## PbWO4(101) (scheelite type)/Bi(0001) interface
ML-r2SCAN+rVV10 with HSE06 band edges results
Schottky barrier Φn: 2.1 eV

## LaGaO3(120) (orthorhombic perovskite type)/TiAl(101) interface
ML-r2SCAN+rVV10 with HSE06 band edges results
Schottky barrier Φn: 1.7 eV

## ThO2(110) (fluorite type)/CuAu(101) interface
ML-r2SCAN+rVV10 with HSE06 band edges results
Schottky barrier Φn: 3.6 eV

## Cu3Au(111) on LiTaO3(10−10) (lithium niobate structure)
ML-r2SCAN+rVV10 with HSE06 band edges results
Schottky barrier Φn: 1.6 eV

## KCl(001) (rock salt type)/CuPd(110) interface
ML-r2SCAN+rVV10 with HSE06 band edges results
Schottky barrier Φn: 2.9 eV

## BeAl2O4(100) (olivine type)/Sb(0001) interface
ML-r2SCAN+rVV10 with HSE06 band edges results
Schottky barrier Φn: 5.4 eV

## Ir(111) on AlF3(10−10) (rhombohedral trifluoride structure)
ML-r2SCAN+rVV10 with HSE06 band edges results
Schottky barrier Φn: 3.1 eV

## ZnWO4(010) (wolframite type)/Cu(111) interface
ML-r2SCAN+rVV10 with HSE06 band edges results
Schottky barrier Φn: 0.7 eV

## Pd(111) on Nb2O5(111) (B-type pentoxide structure)
ML-r2SCAN+rVV10 with HSE06 band edges results
Schottky barrier Φn: 1.0 eV

## YF3(111) (β-YF3 type)/CuPd(110) interface
ML-r2SCAN+rVV10 with HSE06 band edges results
Schottky barrier Φn: 4.6 eV

## LaGaO3(100) (orthorhombic perovskite type)/W(110) interface
ML-r2SCAN+rVV10 with HSE06 band edges results
Schottky barrier Φn: 1.6 eV

## Si3N4(0001) (α-silicon nitride structure)/Pt3Sn(111) interface
ML-r2SCAN+rVV10 with HSE06 band edges results
Schottky barrier Φn: 4.5 eV

## Mg-terminated KMgF3(001) (cubic perovskite type)/Os(0001) interface
ML-r2SCAN+rVV10 with HSE06 band edges results
Schottky barrier Φn: 5.1 eV

## Ir(111) on La2SiO5(−101) (X1 oxyorthosilicate structure)
ML-r2SCAN+rVV10 with HSE06 band edges results
Schottky barrier Φn: 3.5 eV

## Y2SiO5(001) (X2 oxyorthosilicate type)/Au(111) interface
ML-r2SCAN+rVV10 with HSE06 band edges results
Schottky barrier Φn: 4.2 eV

## YF3(111) (β-YF3 type)/Cr(110) interface
ML-r2SCAN+rVV10 with HSE06 band edges results
Schottky barrier Φn: 3.5 eV

## Cu(111) on ZrO2(101) (tetragonal zirconia structure)
ML-r2SCAN+rVV10 with HSE06 band edges results
Schottky barrier Φn: 1.7 eV

## Zr-terminated SrZrO3(101) (orthorhombic perovskite type)/CuAu(101) interface
ML-r2SCAN+rVV10 with HSE06 band edges results
Schottky barrier Φn: 2.3 eV

## In(101) on Mg-ended KMgF3(001) (cubic perovskite structure)
ML-r2SCAN+rVV10 with HSE06 band edges results
Schottky barrier Φn: 4.2 eV

## Cu(111) on La2SiO5(−101) (X1 oxyorthosilicate structure)
ML-r2SCAN+rVV10 with HSE06 band edges results
Schottky barrier Φn: 2.8 eV

## W(110) on Ti-ended PbTiO3(100) (tetragonal perovskite structure)
ML-r2SCAN+rVV10 with HSE06 band edges results
Schottky barrier Φn: 0.4 eV

## SrF2(110) (fluorite type)/Ag(111) interface
ML-r2SCAN+rVV10 with HSE06 band edges results
Schottky barrier Φn: 4.3 eV

## TiO2(100) (rutile structure)/Zr(0001) interface
ML-r2SCAN+rVV10 with HSE06 band edges results
Schottky barrier Φn: 0.3 eV

## Li2O(110) (antifluorite type)/CuPd(110) interface
ML-r2SCAN+rVV10 with HSE06 band edges results
Schottky barrier Φn: 4.0 eV

## Y2Si2O7(110) (thortveitite type)/CuPd(110) interface
ML-r2SCAN+rVV10 with HSE06 band edges results
Schottky barrier Φn: 2.9 eV

## CoAl(110) on SiC(10−10) (4H structure)
ML-r2SCAN+rVV10 with HSE06 band edges results
Schottky barrier Φn: 1.7 eV

## YAlO3(010) (orthorhombic perovskite type)/Ni(111) interface
ML-r2SCAN+rVV10 with HSE06 band edges results
Schottky barrier Φn: 4.1 eV

## Sn-terminated CaSnO3(010) (orthorhombic perovskite type)/Cu(111) interface
ML-r2SCAN+rVV10 with HSE06 band edges results
Schottky barrier Φn: 1.4 eV

## La(111) on Ta2O5(100) (B-type pentoxide structure)
ML-r2SCAN+rVV10 with HSE06 band edges results
Schottky barrier Φn: 0.6 eV

## La2SiO5(−101) (X1 oxyorthosilicate type)/Mo(110) interface
ML-r2SCAN+rVV10 with HSE06 band edges results
Schottky barrier Φn: 2.2 eV

## AlN(10−10) (wurtzite type)/Hf(0001) interface
ML-r2SCAN+rVV10 with HSE06 band edges results
Schottky barrier Φn: 2.5 eV

## CaF2(110) (fluorite type)/Ga(010) interface
ML-r2SCAN+rVV10 with HSE06 band edges results
Schottky barrier Φn: 4.2 eV